Estimated by a model fitted to DFT

| compound | symmetry | case | theory | result |
|---|---|---|---|---|
| β-Ga2O3 | - | Li on Ga's site next to interstitial F | ML-predicted HSE06 | fixed-charge binding energy (q = -3) -0.35 eV |
| wurtzite GaN | - | Ga_i defect with one Zr atom in place of a host Ga atom as its nearest neighbour | ML-estimated HSE06 | binding energy (positive if they attract) (Zr_Ga(+1) + Ga_i(+1) → Zr_Ga–Ga_i(+2)) -0.03 eV |
| α-Al2O3 | R-3c | complex of one P atom in place of a host O atom and the Zr_Al substitutional defect at nearest-neighbour separation | surrogate HSE06 | energy lowering upon pairing, P_O(+2) + Zr_Al(+1) → P_O–Zr_Al(+3) -0.34 eV |
| zinc-blende SiGe | F-43m | nearest-neighbour pair of the Zn-on-Si substitution and the Si vacancy, an ordered alloy | ML-predicted HSE06 | binding energy of the neutral pair 0.83 eV |
| anatase TiO2 | - | Ge substituting for Ti directly beside substitutional Be on the Ti site | ML-predicted HSE06 | binding energy when E_F lies at the conduction band's bottom 0.13 eV |
| monoclinic HfO2 | - | Mo on Hf's site next to Y on Hf's site | ML-estimated HSE06 | binding energy for E_F pinned at mid-gap 0.31 eV |
| silicon | - | 1NN complex of Cu at an interstitial site with a single Cl interstitial | ML-estimated HSE06 | binding energy of the +1 complex 0.51 eV |
| B4 ZnO | - | Ge in place of one Zn atom next to an extra, interstitial Ni atom | ML-HSE06 | binding energy when E_F lies at the conduction band's bottom 0.38 eV |